| Formula | Theory | Remark | Valence band step from the second layer to the first layer [eV] |
|---|---|---|---|
| In0.625Al0.375As/Al0.125Ga0.875As interface, (001) orientation, at the in-plane lattice constant of InP | ML-HSE06+SOC | this method failed a lab check | -0.27 |
| Al0.3125Ga0.6875As0.4375P0.5625/Al0.25Ga0.75As0.375Sb0.625 interface, (001) orientation, at the in-plane lattice constant of GaAs | ML-HSE06+SOC | this method failed a lab check | -1.04 |
| AlAs0.625P0.375/GaP interface, (001) orientation, at the in-plane lattice constant of GaAs0.6875P0.3125 | ML-HSE06+SOC | this method failed a lab check | -0.37 |
| GaAs0.25Sb0.75/InP interface, (110) orientation, at the in-plane lattice constant of InP | ML-HSE06+SOC | this method failed a lab check | 1.09 |
| GaSb/Cd0.75Mg0.25Te interface, (001) orientation, at the in-plane lattice constant of GaSb | ML-HSE06+SOC | this method failed a lab check | 0.73 |
| GaAs0.9375Sb0.0625/GaAs on GaAs(001) | ML-HSE06+SOC | this method failed a lab check | 0.11 |
| Si0.5Ge0.5/Ge interface, (001) orientation, at the in-plane lattice constant of Si0.75Ge0.25 | ML-HSE06+SOC | this method failed a lab check | -0.54 |
| AlAs0.875Sb0.125/GaAs0.875Sb0.125 interface, (001) orientation, at the in-plane lattice constant of Al0.1875Ga0.8125P | ML-HSE06+SOC | this method failed a lab check | -0.53 |
| In0.25Ga0.75As0.75Sb0.25/Si0.625Ge0.375 interface, (110) orientation, at the in-plane lattice constant of Ge0.9375Sn0.0625 | ML-HSE06+SOC | this method failed a lab check | 0.24 |
| Al0.6875Ga0.3125As0.4375P0.1875Sb0.375/In0.1875Ga0.8125As0.5625P0.4375 interface, (110) orientation, at the in-plane lattice constant of Si | ML-HSE06+SOC | this method failed a lab check | 0.37 |
| Zn0.6875Cd0.3125Se/InAs0.6875P0.3125 interface, (001) orientation, at the in-plane lattice constant of InAs0.6875P0.3125 | ML-HSE06+SOC | this method failed a lab check | -0.53 |
| In0.1875Al0.8125As0.4375Sb0.5625/InP on GaAs(001) | ML-HSE06+SOC | this method failed a lab check | 0.77 |